Machine-learning estimates, not calculations

Mg(10-10) [P63/mmc]/MgS(100) [Fm-3m]; estimated r²SCAN+rVV10 (remark: this method failed a lab check: work of separation); work of separation: 0.47 J/m²
LaNi2(100) [Fd-3m]/HfO2(100) [P42/nmc]; estimated r²SCAN+rVV10 (remark: this method failed a lab check: work of separation); work of separation: 1.94 J/m²
Nb(110) [Im-3m]/CaTiO3(010) [Pnma]; estimated r²SCAN+rVV10 (remark: this method failed a lab check: work of separation); work of separation: 2.51 J/m²
CuZn(110) on an Al-terminated V2AlC(0001) (211 MAX type) substrate; estimated r²SCAN+rVV10 (remark: this method has passed no lab check, and failed one on pairs that react); work of separation: 2.89 J/m²